Q: What does ML-DFT-HSE06 give for P replacing Hf (P_{Hf}) in HfBa3F10 (Cmcm) (remark: further charges may be stable)?
A: The E(0/-) - E_VBM is 5.60 eV.

Task: estimate the ML-DFT-HSE06 result for Li on Mg's site in CuMg2GaS4 (I-42m) (remark: further charges may be stable).
Answer: E(0/-) - E_VBM 0.51 eV